Estimates from a network trained on simulations for possibly hypothetical materials (not calculations):

With ML-r²SCAN+rVV10, we obtain for bilayer Nb2NiSe6 (remark: this method failed a lab check) a W_sep of 0.35 J m-2.

Calculations on Mn8P2Sb (C2/m) with ML-r2SCAN yield a bare plasma frequency ωpl of 2.0 eV.

With ML-r2SCAN, we obtain for As3Mg5PbPdRh (P4/mmm) a bare plasma frequency ωpl of 5.2 eV.

Calculations on cubic Ge (111) contacted by cubic Rh2P (111) with ML-r²SCAN+rVV10 with HSE06 band edges (remark: this method failed a lab check) yield a φBn of 0.7 eV.

Calculations on a dilute Co solute in Zr (P6/mmm) with ML-r2SCAN yield a solution energy referenced to the solute's elemental chemical potential of 0.9 eV.

Calculations on Tl in Pt at 900 K with ML-r2SCAN yield a ΔG_seg (bulk → GB) of -0.4 eV.

Calculations on AgCu2Cr3 (P4mm) with ML-r²SCAN+rVV10 yield a formation enthalpy of 0.2 eV/atom.

With ML-HSE06, we obtain for Ba8Mg3NiO12 (Immm) a predicted energy gap of 2.9 eV.

Calculations on a film of cubic Ag (100) on cubic NbFeSb (100) with ML-r²SCAN+rVV10 (remark: this method failed a lab check) yield an ideal work of separation of 2.2 J m-2.

Calculations on Sc2TeS2 (Pnma) (temperature: 300) with ML-r2SCAN yield a direction-averaged phonon thermal conductivity of the isotopically pure crystal at room temperature from the Boltzmann transport equation with r2SCAN of 2.6 W/mK.

Calculations on Mo (110) on a ZnF2 (100) substrate with ML-r²SCAN+rVV10 (remark: this method failed a lab check) yield an ideal work of separation of 1.6 J m-2.

Calculations on AsCa2O7P (Cm) with ML-HSE06 yield a predicted energy gap of 6.2 eV.